NaLi₂YBi₂ (P3̄m1), vacant Y site (Va_Y)
functional: ML-r2SCAN with HSE06 band edges
remark: further charges may be stable
(0/-) acceptor level above the valence band: 0.00 eV

BaPd4Al2Si2 (P4/mmm)
functional: ML-r2SCAN
ωp: 4.92 eV

P-3m1 Ag2F(01-11) on Pnma MoO3(100)
functional: ML-r2SCAN+rVV10
remark: this method failed a lab check
interface separation energy: 0.60 J/m^2

Cs3RbMo2O8 (P-3m1)
functional: ML-HSE06
optical dielectric constant: 2.65